All results below come from a machine-learned surrogate that estimates what the named method would give; none is a calculation or measurement. Some random noise has been added.

At the surrogate r2SCAN level, the relaxed separation work (lower of the values for leaving the impurity on the film or on the substrate) for Al3Sc(111) bonded to Ti-ended aluminium diboride-type TiB2(0001) with 5.8 atoms/nm² of Zr in between (remark: not checked against measurements) is 3.4 J/m².
Next is the TiSi2 (C54)/Ge(110) interface with the Li interstitial (remark: an idealized interface), where surrogate r2SCAN puts the bulk-to-interface transfer energy (dopant energy at the best interface site minus that in the semiconductor) at -0.9 eV.
Our surrogate r2SCAN estimate of the relaxed work of separation (cost per unit area of detaching the film, with the impurity on the more favourable face) for Os(0001) on delafossite-type PtCoO2(01-12) with 4.3 atoms of S per square nanometre where the two meet (remark: not checked against measurements) is 0.44 J/m2.
Based on surrogate r2SCAN+rVV10, the relaxed separation work (lower of the values for leaving the impurity on the film or on the substrate) for CrB-type VB(101) coated with NiAl(110), with Cr at a coverage of 1/2 ML at the boundary (remark: this method has passed no lab check, and failed one on pairs that react) is estimated at 3.9 J/m2.
For one Si atom in place of a host Cd atom and As on the Cd sublattice in adjacent positions in the CdTe (F-43m) lattice, surrogate HSE06 gives the neutral complex binding energy as 0.58 eV.
With the surrogate HSE06 functional, the pair binding energy (neutral charge states, negative if unbound) for silicon containing a substitutional vanadium atom and one Fe atom in place of a host Si atom as nearest neighbours works out to 2.60 eV.
We report the surrogate r2SCAN dopant segregation energy for a substitutional P atom at an interface site in the TiOs (relaxed from COD 1537945)/Si(111) stack (remark: an idealized interface) as -0.7 eV.
The defect-pair binding energy that surrogate HSE06 assigns to a single N interstitial trapped at a vacancy left by a missing Si atom in SiGe (F-43m) (remark: all defects neutral) is about 2.49 eV.
If you need the complex binding energy (sum of the two neutral formation energies minus that of the neutral pair) for a single Ta interstitial directly beside the Pt_i defect in zinc-blende BAs, surrogate HSE06 gives 1.59 eV.
The short answer is that the surrogate HSE06 binding energy for quartz-type GeO2 containing the Sc_Ge substitutional defect and the C_i defect as nearest neighbours (remark: all defects neutral) is about 2.90 eV.
Using surrogate r2SCAN, we find that the segregation energy for the TiGe2/Si(111) interface with P on a host lattice site (remark: an idealized interface) is -1.2 eV.
For an overlayer of Ta(110) on TiAl-ended antiperovskite-type Ti3AlN(001) with F at 5.9 atoms per nm² at the buried interface (remark: this method has passed no lab check, and failed one on pairs that react), we find the surrogate r2SCAN+rVV10 relaxed film-substrate work of separation to be 2.2 J/m2.
Surrogate r2SCAN puts the dopant segregation energy (best interface site relative to the semiconductor interior, negative if the interface is preferred) for Pb on Ge(001) with Te on the Ge sublattice at the interface (remark: an idealized interface) at -2.6 eV.
The relaxed separation work (lower of the values for leaving the impurity on the film or on the substrate) for MnP-type NiGe(210) covered first with 0.58 ML of O and then with TiN(001) (remark: this method has passed no lab check, and failed one on pairs that react), according to surrogate r2SCAN+rVV10, is 1.6 J/m2.
For an interface between WGe2 and Si(111) containing the As_Si substitutional defect (remark: an idealized interface), we find the surrogate r2SCAN segregation energy (best interface site versus semiconductor bulk, negative values favour pile-up) to be about -0.62 eV.
